These calculated values have been blurred a little, so none is exact

Compound & Symmetry & System & Method & Remark & Result \\
\hline
β-Ga2O3 & - & nearest-neighbour pair of Ca substituting for Ga and Ge occupying one Ga site & approximate HSE06 & - & transition level for +1/0 relative to the VBM 0.52 eV \\
Hf0.5Zr0.5O2 in hafnia's polar orthorhombic form, with Hf and Zr in alternate (001) planes & - & Sr substituting for Hf and Sr at a site normally held by Hf side by side & approximate HSE06 & the host may rearrange around Sr_Hf–Sr_Hf(+1); a lower state of Sr_Hf–Sr_Hf(+1) may be missing; the host may rearrange around Sr_Hf(+1) & pair binding energy at total charge +1 0.69 eV \\
rhombohedral LaAlO3 & - & nearest-neighbour pair of Mg occupying one Al site and the N_O substitutional defect & approximate HSE06 & - & charge-conserving binding energy for Mg_Al(-1) + N_O(+3) → Mg_Al–N_O(+2) 0.58 eV \\
bixbyite In2O3 & - & C occupying one O site adjacent to the O vacancy & approximate HSE06 & the host may rearrange around C_O–v_O(+4) & transition level above valence band (+4/0) 1.89 eV \\
tetragonal SrTiO3 & I4/mcm & Mg_Ti-V_Sr complex & approximate HSE06 & sensitive to the host's soft mode; the perfect host can distort, which the reference lacks; the host may rearrange around Mg_Ti–v_Sr(0); Mg_Ti–v_Sr(-4) may not be converged & ε(0/-4) referenced to the valence band edge 0.66 eV \\
α-Al2O3 & - & Fe on Al's site & approximate HSE06 & - & transition level above valence band (+2/+1) 0.34 eV \\
zinc-blende GaAs & - & C_As-Cu_Ga complex & approximate HSE06 & C_As–Cu_Ga(0) may not be converged & charge-neutral pair binding energy -0.17 eV \\
monoclinic HfO2 & - & complex of a Ba atom occupying a Hf site and a Sn_Hf substitution & approximate HSE06 & some electrons of Ba_Hf–Sn_Hf(-4) may be the host's own; the host may rearrange around Ba_Hf–Sn_Hf(-4) & -2/-4 ionization level above the VBM 4.72 eV \\
monoclinic ZrO2 & - & La_Zr substitutional defect and the Hf-on-Zr substitution side by side & approximate HSE06 & - & binding energy of the 0 complex -0.09 eV \\
4H-SiC & P63mc & nearest-neighbour pair of C at a site normally held by Si and the Si vacancy & approximate HSE06 & C_Si–v_Si can rearrange into a lower defect & E_C − ε(0/-1) 1.98 eV \\
zinc-blende SiGe & F-43m & substitutional P on the Si sublattice beside B on the Ge site, an ordered alloy & approximate HSE06 & P_Si(+1) can rearrange into a lower defect & binding energy, neutral complex from neutral partners 1.26 eV \\
WS2 & P63/mmc & Si migration by the interstitial mechanism, bulk 2H, charge +2 & approximate r2SCAN & r2SCAN's barrier changed by -0.11 eV from the smaller supercell to the larger, so it may not be converged in the cell's size & hopping barrier for long-range diffusion (within the (0 0 1) plane) 1.22 eV \\